Estimated by a model fitted to DFT

Crystal; Symmetry; System; Method; Remark; Result
diamond-cubic Ge; -; Ni_Ge substitution beside an As_Ge substitution; ML-predicted HSE06; shallow levels aren't counted; energy of the +1/-1 transition above the valence band top 0.13 eV
θ-Al2O3; -; F-on-O substitution immediately neighbouring one Ti atom in place of a host Al atom; surrogate HSE06; shallow levels aren't counted; +1/0 thermodynamic level (from VBM) 4.73 eV
diamond (C); -; interstitial C atom in the first coordination shell of an interstitial Li atom; ML-predicted HSE06; shallow levels aren't counted; 0/-1 ionization level above the VBM 3.43 eV
beta-Si3N4; P63/m; nearest-neighbour configuration of the Fe_i defect and substitutional C on the Si site; surrogate HSE06; shallow levels aren't counted; transition level for +1/0 relative to the VBM 2.64 eV
wurtzite AlN; P63mc; vacancy on the Al site next to the Al vacancy; estimated HSE06; shallow levels aren't counted; transition level above valence band (+2/+1) 0.71 eV
monoclinic ZrO2; -; In at a site normally held by Zr directly beside Mg occupying one Zr site; ML-HSE06; shallow levels aren't counted; position of the +1/0 level above the VBM 0.57 eV
β-Ga2O3; -; tungsten replacing a gallium atom beside fluorine substituting for oxygen; estimated HSE06; shallow levels aren't counted; transition level above valence band (+3/+2) 2.01 eV
zinc-blende GaAs; -; one Ta atom in place of a host Ga atom in the first coordination shell of Hf at a site normally held by Ga; surrogate HSE06; shallow levels aren't counted; ε(+2/+1) − E_V 0.59 eV
bixbyite Y2O3; -; Na_i-O_i pair; surrogate HSE06; shallow levels aren't counted; ε(+1/-1) above the valence band maximum 1.73 eV
wurtzite GaN; P63mc; 1NN complex of the Ca_Ga substitutional defect with Co at an interstitial site; ML-predicted HSE06; shallow levels aren't counted; position of the +2/+1 level above the VBM 0.52 eV
zinc-blende ZnS; -; Ag replacing a Zn atom next to W replacing a Zn atom; surrogate HSE06; shallow levels aren't counted; (+1/0) level measured from the valence band maximum 1.94 eV
rock-salt MgO; -; Cl on O's site next to Li on Mg's site; ML-predicted HSE06; shallow levels aren't counted; transition level above valence band (+1/0) 0.13 eV
rutile TiO2; P42/mnm; Al on Ti's site next to interstitial Co; estimated HSE06; shallow levels aren't counted; ε(+1/0) − E_V 2.41 eV
4H-SiC; -; nearest-neighbour configuration of substitutional Sb on the C site and Mg occupying one Si site; ML-predicted HSE06; shallow levels aren't counted; position of the +2/+1 level above the VBM 0.26 eV
zinc-blende InP; -; complex of one Sr atom in place of a host In atom and substitutional As on the In site at nearest-neighbour separation; ML-estimated HSE06; shallow levels aren't counted; energy of the +1/0 transition above the valence band top 0.9 eV
monoclinic hafnium oxide; -; substitutional Fe impurity at the Hf site next to interstitial vanadium; estimated hybrid DFT (HSE06); shallow levels aren't counted; (2-/3-) level relative to the valence band maximum 5.45 eV
quartz-type GeO2; -; Y on Ge's site next to interstitial C; estimated HSE06; shallow levels aren't counted; transition level above valence band (+1/0) 3.97 eV
zinc-blende GaP; -; Ca_Ga-O_P pair; estimated HSE06; shallow levels aren't counted; transition level for 0/-1 relative to the VBM 1.81 eV
cubic BAs; F-43m; As_B substitution next to interstitial Li; surrogate HSE06; shallow levels aren't counted; +2/+1 level, VBM-referenced 0.51 eV
2H-WSe2; P63/mmc; 1NN complex of the Na_W substitutional defect with an empty W lattice site; surrogate HSE06; shallow levels aren't counted; ε(0/-1) referenced to the valence band edge 0.31 eV
tetragonal SrTiO3; -; nearest-neighbour pair of Te substituting for O and substitutional B on the Sr site; ML-HSE06; shallow levels aren't counted; +7/+5 level, VBM-referenced 0.75 eV
alpha-quartz SiO2; -; one Al atom in place of a host Si atom and the Be-on-Si substitution on neighbouring sites; ML-HSE06; shallow levels aren't counted; ε(0/-1) referenced to the valence band edge 1.9 eV
silicon; -; interstitial F next to interstitial Ni; ML-estimated HSE06; shallow levels aren't counted; location of ε(+1/-1) above the valence band edge 0.73 eV
Hf0.5Zr0.5O2 in hafnia's polar orthorhombic form, with Hf and Zr in alternate (001) planes; -; substitutional Na on the Zr sublattice paired with a Li atom at an interstitial site; ML-predicted HSE06; shallow levels aren't counted; thermodynamic charge transition level (+1/0) from the valence band 0.7 eV
zinc-blende SiGe; F-43m; interstitial O atom and the F interstitial side by side, an ordered alloy; estimated HSE06; shallow levels aren't counted; E(+1/-1) − E_VBM 0.39 eV
sinoite (Si2N2O); -; nearest-neighbor pair of substitutional selenium on the oxygen sublattice and beryllium replacing a silicon atom; ML-predicted HSE06; shallow levels aren't counted; ε(0/-1) above the valence band maximum 1.91 eV
rhombohedral perovskite LaAlO3; -; one Ga atom in place of a host La atom directly beside Sr at a site normally held by La; ML-predicted HSE06; shallow levels aren't counted; energy of the +2/+1 transition above the valence band top 0.1 eV
wurtzite ZnO; -; Si on Zn's site next to Zr on Zn's site; surrogate HSE06; shallow levels aren't counted; transition level above valence band (+4/+2) 2.14 eV
crystalline InGaZnO4, with Ga and Zn ordered in rows; -; P_O substitutional defect paired with Re at a site normally held by Ga at nearest-neighbour distance; surrogate HSE06; shallow levels aren't counted; transition level above valence band (+5/+3) 0.71 eV
ceria (CeO2); Fm-3m; Ag on Ce's site next to interstitial Cu; ML-HSE06; shallow levels aren't counted; transition level above valence band (+2/+1) 0.6 eV
zinc-blende CdTe; F-43m; Ca substituting for Cd next to the Si_Cd substitutional defect; ML-estimated HSE06; shallow levels aren't counted; thermodynamic charge transition level (+2/0) from the valence band 1.31 eV